Predictions of a model fitted to DFT for materials that may not exist (not calculations):

Q: What does ML-r2SCAN+rVV10 give for amorphous Fe42Si39Ti19 oxide (remark: a learned potential made the glass)?
A: The formation energy E_f is -2.73 eV per atom.

Q: What does ML-r²SCAN give for amorphous Zr–Si–As (51 at.% Zr, 38 at.% Si and 11 at.% As) (remark: a learned potential made the glass)?
A: The formation energy E_f is -0.74 eV per atom.